Surrogate-model predictions

## InGaSb$_2$(001) [zincblende (100)] covered by Ba$_5$Sb$_4$(100)
surrogate r2SCAN+rVV10 results
separation work: 1.04 J m-2

## Ba$_3$MgNb$_2$O$_9$(01-11) covered by WC(10-10)
surrogate r2SCAN+rVV10 results
remark: this method failed a lab check: work of separation
separation work: 1.4 J m-2

## Cu$_2$WS$_4$(001) covered by ScB$_2$(11-20)
surrogate r2SCAN+rVV10 results
remark: this method failed a lab check: work of separation
separation work: 1.19 J m-2

## Pm-3m BaZrO3(110) on Pa-3 PtAs2(110)
surrogate r2SCAN+rVV10 results
separation work: 1.28 J m-2

## La(111) on Li-ended LiAlO2(101) (γ-LiAlO2 structure)
surrogate r2SCAN+rVV10 results
remark: this method failed a lab check: a work of adhesion's change between two substrates
ideal work of separation (W$_{sep}$): 0.89 J m-2

## SiC(110) (zinc blende type) with an Ir(001) overlayer
surrogate r2SCAN+rVV10 results
remark: this method failed its lab check
ideal work of separation (W$_{sep}$): 4.43 J m-2

## P63/mmc AlTi4N3(0001) on Pca21 PtGeSe(010)
surrogate r2SCAN+rVV10 results
remark: this method failed a lab check: work of separation
separation work: 3.25 J m-2

## Ce(001) on HfN(110) (rock salt structure)
surrogate r2SCAN+rVV10 results
remark: this method has passed no lab check, and failed one on pairs that react
ideal work of separation (W$_{sep}$): 3.13 J m-2